Properties predicted by machine learning for possibly hypothetical materials.

single-layer BiOBr/Os (0001)
functional: ML-r²SCAN+rVV10 with HSE06 band edges
remark: this method failed a lab check
electron barrier: -0.4 eV

monolayer ZrNCl on PdTe2
functional: ML-r²SCAN+rVV10 with HSE06 band edges
remark: this method failed a lab check
electron barrier: 0.3 eV

single-layer GeSe/TiTe2
functional: ML-r²SCAN+rVV10 with HSE06 band edges
remark: this method failed a lab check
electron barrier: 1.6 eV

monolayer ZrSe2 on TiN(110)
functional: ML-r²SCAN+rVV10 with HSE06 band edges
remark: this method failed a lab check
electron barrier: 0.2 eV

monolayer SnSe2 on Sn(100)
functional: ML-r²SCAN+rVV10 with HSE06 band edges
remark: this method failed a lab check
electron barrier: 0.1 eV

single-layer SnSe/ZrSiS
functional: ML-r²SCAN+rVV10 with HSE06 band edges
remark: this method failed a lab check
electron barrier: 1.3 eV

single-layer MoSSe (S side down)/Td-MoTe2
functional: ML-r²SCAN+rVV10 with HSE06 band edges
remark: this method failed a lab check
electron barrier: 0.4 eV

monolayer SnSe2 on Al(100)
functional: ML-r²SCAN+rVV10 with HSE06 band edges
remark: this method failed a lab check
electron barrier: 0.3 eV

single-layer ZrNCl/ZrTe2
functional: ML-r²SCAN+rVV10 with HSE06 band edges
remark: this method failed a lab check
electron barrier: 0.4 eV

single-layer MoSe2/Pb (100)
functional: ML-r²SCAN+rVV10 with HSE06 band edges
remark: this method failed a lab check
electron barrier: 0.5 eV

monolayer WSSe (Se side down) on Tl(10-10)
functional: ML-r²SCAN+rVV10 with HSE06 band edges
remark: this method failed a lab check
electron barrier: 0.6 eV

single-layer h-BN/NiTe2
functional: ML-r²SCAN+rVV10 with HSE06 band edges
remark: this method failed a lab check
electron barrier: 3.4 eV